Estimates for ideal, clean interfaces

{"compound": "lanthanum monoselenide (100) (Fm-3m) on terbium arsenide (100) (Fm-3m)", "method": "ML-predicted r2SCAN+rVV10", "work of separation [J/m²]": 1.48}
{"compound": "Pm-3m Ba3SnO(100) on R32 Ni3Se2(10-11)", "method": "ML-predicted r2SCAN+rVV10", "work of separation [J/m²]": 1.6}
{"compound": "molybdenum dioxide (100) (P21/c) on xenon difluoride (101) (I4/mmm)", "method": "ML-predicted r2SCAN+rVV10", "remark": "this method failed a lab check: work of separation", "work of separation [J/m²]": 2.87}
{"compound": "Pd2Ge(10-10) (P-62m) on HfRu(110) (Pm-3m)", "method": "ML-predicted r2SCAN+rVV10", "work of separation [J/m²]": 3.88}
{"compound": "TiIr3(111) (Pm-3m) on PdCoO2(01-15) (R-3m)", "method": "ML-predicted r2SCAN+rVV10", "work of separation [J/m²]": 3.13}
{"compound": "TbHg(110) (Pm-3m) on barium carbonate (101) (Pnma)", "method": "ML-predicted r2SCAN+rVV10", "remark": "this method failed a lab check: work of separation", "work of separation [J/m²]": 0.97}
{"compound": "P63mc MoN(10-10) on Fm-3m LiH(100)", "method": "ML-predicted r2SCAN+rVV10", "remark": "this method failed a lab check: work of separation", "work of separation [J/m²]": 1.47}
{"compound": "Pm-3n Nb3Au(100) on P63/mmc Tc(0001)", "method": "ML-predicted r2SCAN+rVV10", "work of separation [J/m²]": 4.78}
{"compound": "R-3m Sb(0001) on P63/mcm Hf5Si3(10-11)", "method": "ML-predicted r2SCAN+rVV10", "work of separation [J/m²]": 1.99}
{"compound": "IrGe(011) (Pnma) on strontium germanate (11-1) (C2/c)", "method": "ML-predicted r2SCAN+rVV10", "remark": "this method failed a lab check: work of separation", "work of separation [J/m²]": 0.74}
{"compound": "titanium disilicide (001) (Cmcm) on aluminum(100) (Fm-3m)", "method": "ML-predicted r2SCAN+rVV10", "work of separation [J/m²]": 2.38}
{"compound": "Pm-3m TbHg(111) on P63/mmc V2AlC(0001)", "method": "ML-predicted r2SCAN+rVV10", "work of separation [J/m²]": 3.3}